ML-r2SCAN+rVV10 gives ZnAlPS (space group Pmn21) (at 300 K) a monoisotopic lattice thermal conductivity of 20 W m-1 K-1.
ML-r2SCAN meta-GGA predicts that Ca3BaF8 (space group Pm-3m) has a κ_L (avg., isotopically pure, 300 K, r2SCAN-BTE) of 3 W m-1 K-1.